Surrogate-model predictions

When Cu2ZnSnS4(001) [I-4] with a Cu2WS4(001) [I-42m] overlayer is calculated with estimated r2SCAN+rVV10, the work of separation is 0.52 J/m².

We ran estimated r2SCAN+rVV10 on YNbO4(010) [C2/c] with a Ta(110) [Im-3m] overlayer (remark: this method failed a lab check: work of separation) and found that its work of separation is 1.75 J/m².